Properties predicted by machine learning (not simulated directly):

a-Ga16Ge7S35Te42 by an ML model of a learned potential -> density 4.48 g/cm³
a-Mg0.52Si0.42Al0.06O1.45 by an ML model of a learned potential -> density 2.67 g/cm³
amorphous Al56Sb31Sc13 oxide by an ML model of a learned potential -> density 3.80 g/cm³
amorphous Ga72Hf28 oxynitride with 10% N by an ML model of a learned potential -> density 5.06 g/cm³